Estimates, from a fitted model

For each compound: ML-estimated elastic constant C12 [GPa]; ML-estimated highest optical mode frequency [cm⁻¹]; ML-estimated Young's modulus E [GPa]; ML-estimated isotropic shear modulus [gigapascals]
Fe0.2Mn0.8 is 83 298 192 75
LiBr0.9Ni0.1 is 16.6 244 39.1 15.7
Ge0.86Hg0.14 is 45.8 246 87 34.5
TiN0.6As0.4 is 125 562 265 103
Ta0.91W0.09 (Im-3m) is 161 182 207 78
MnPd4 is 144 208 154 55
Mo3Sb6.4Si0.6 is 75 349 155 63
Ca0.9Eu0.1 is 14.6 170 19.7 8.4
Gd0.94Y0.06NbO4 (I41/amd) is 61 820 144 55
SrNb2Br2O11 is 31.6 931 68 27.0
PbS2 is 57 471 63 24.9
HoTi2B2N is 100 755 323 134
Zn0.74Fe0.18Mg0.0736Ba0.0064Al2Te4 is 23.9 347 46.0 18.1
NbInS4 is 27.0 418 57 22.7
Na0.4Cs0.6O1.87 is 18.5 1121 22.7 8.4
Cs4RbFe3I14 is 8.6 199 13.6 5.2